Te migration by the vacancy mechanism in La2Te3 (space group R-3m) (charge: -2, path: the easiest) was studied in ML-r2SCAN+rVV10 on a learned potential's paths, where its migration barrier equals 1.19 eV. Within ML-DFT (r2SCAN), Ca9Zn4GaAg9Rh2 (space group Cmcm) is found to have a plasma frequency of 3.08 eV. Au_{i} in Zr(CO3)2 (space group P21/c, #14) was studied in an ML model of the study of a defect (r2SCAN+rVV10, against HSE06's band edges, with one trapped carrier's self-interaction removed) (remark: further charges may be stable), where its defect's formation energy in mid-gap, under the growth that favours it equals 1.76 eV. AgFe(SO4)F (space group P-1, #2) was studied in ML-r2SCAN+U (remark: without LO-TO splitting), where its highest zone-center phonon equals 1153 cm⁻¹. Within ML-DFT (r2SCAN), SrScRuO6 (space group P312) is found to have a formation energy of -2.17 eV per atom. a-ZrO2 with a W3Ru overlayer, interfacial oxygen 7 nm⁻² was studied in ML-DFT (r2SCAN) (remark: a learned potential made the glass; this method failed a lab check), where its effective work function equals 4.56 eV. Sr3Al4Sn4 (space group Pmmm, #47) was studied in ML-DFT (r2SCAN), where its formation energy equals -0.37 eV per atom. crystalline Ti3Mg on amorphous Al2O3 with 2 O/nm² between them was studied in ML-DFT (r2SCAN) (remark: a learned potential made the glass), where its unrelaxed work of separation equals 3.41 J/m².